Predictions of a model fitted to DFT for real and hypothetical materials:

Mn₃Pd (space group P6₃/mmc, no. 194); ML-DFT (r2SCAN); daylight through a 10 nm film: 22 %
Ag₂MnPd₉Ru₃Th (space group P4/mmm, no. 123); ML-DFT (r2SCAN); interband ε2 (2 eV): 25
Bi₂ErLa₃Ni₂O₁₂ (space group P2₁, no. 4); ML-r2SCAN+U; vibrational free energy (50 K): 50 meV/atom
OP₅Y₆ (space group C2/m, no. 12); ML-DFT (r2SCAN); resistivity times mean free path: 35 ×10⁻¹⁶ Ω m²